ML estimates for materials that may not exist (not simulated directly)

In3 Mg1 Pd2(010) surface (space group Cmcm, #63)
functional: an ML model of the study of adsorption in HSE06+D4 (starting from r2SCAN+rVV10's structures)
HSE06-D4 adsorption energy of CO: -0.69 eV

Al1 Hf1 Ni1(110) surface (space group P2, #3)
functional: ML-DFT (r2SCAN)
r2SCAN-calculated adsorption energy E<sub>ads</sub> for CO: -2.43 eV

MgIrO4 (space group P21), (11-1) surface
functional: ML-RPBE
H adsorption energy (RPBE): -1.68 eV

Nd3 Ni4 Sn4(011) surface (space group Immm, #71)
functional: ML-DFT (r2SCAN)
O adsorption energy (r2SCAN): -1.18 eV

In1 Ru1(111) surface (space group Pm-3m, #221)
functional: ML-RPBE
S adsorption energy (RPBE): -1.63 eV

Hf4NbN (space group I41md), (310) surface
functional: ML-RPBE
C adsorption energy (RPBE): 0.04 eV

Na3LaBi2S6 (space group C2/m), (100) surface
functional: an ML model of the study of adsorption in HSE06 (starting from r2SCAN+rVV10's structures)
CO adsorption energy (HSE06): -0.22 eV

Ag1 Ga1 S2(100) surface (space group I-42d, #122)
functional: an ML model of the study of adsorption in HSE06+D4 (starting from r2SCAN's structures)
HSE06-D4 E<sub>ad</sub> of H: 0.03 eV